These calculated values have been blurred a little, so none is exact

crystal  space group  case  method  remark  result
wurtzite ZnO  P63mc  N on O's site next to interstitial H  approximate DFT-HSE06  -  charge-state transition level (+/0) referenced to the VBM 0.64 eV
gallium arsenide  -  tin–vacancy pair moving on the gallium sublattice, charge state -2  approximate DFT-r2SCAN  -  migration barrier for 3D percolation 2.5 eV
m-zirconia  -  pair made of a strontium-on-zirconium substitution and the fluorine interstitial (Sr_Zr–Fᵢ)  approximate DFT-HSE06  Sr_Zr–F_i can rearrange into a lower defect; F_i can rearrange into a lower defect  association energy for EF at midgap (positive means attraction) 0.24 eV
ordered Hf₀.₅Zr₀.₅O₂  #7  oxygen divacancy (V_O–V_O), an ordered alloy  approximate DFT-HSE06  -  charge-state transition level (2+/+) under the CBM 2.21 eV